# ML estimates for known or invented materials (not calculations)

Crystal & Method & Remark & Static relative permittivity \\
\hline
a-Ti0.73Hf0.16Bi0.11O1.945 & ML-r²SCAN & a learned potential made the glass & 29.4 \\
a-Al0.54W0.26La0.2O1.89 & ML-r²SCAN & a learned potential made the glass & 12.0 \\
a-Hf0.47Te0.28Zr0.19La0.06O1.97 & ML-r²SCAN & a learned potential made the glass & 18.7 \\
a-HfSiOxNy (Hf:Si = 78:22, O:N = 84:16) & ML-r²SCAN & a learned potential made the glass & 16.6 \\
a-Si–B–N (84 at.% Si, 10 at.% B and 6 at.% N, 2.483 g/cc) & ML-r²SCAN & a learned potential made the glass & 19.2 \\
a-Pb0.44Si0.34In0.22O1.45 & ML-r²SCAN & a learned potential made the glass & 13.9 \\
a-Si0.68Lu0.32O1.84 & ML-r²SCAN & a learned potential made the glass & 6.83 \\
amorphous Y55Si45 oxynitride with 39% N & ML-r²SCAN & a learned potential made the glass & 14.7 \\
a-Sn0.28Te0.1Se0.62 & ML-r²SCAN & a learned potential made the glass & 18.0 \\
a-Ag0.35Te0.18S0.47 & ML-r²SCAN & a learned potential made the glass & 21.6 \\
a-Ta0.56Y0.23Si0.21O2.165 & ML-r²SCAN & a learned potential made the glass & 14.4 \\
amorphous B65Si35 oxynitride with 22% N & ML-r²SCAN & a learned potential made the glass & 4.03 \\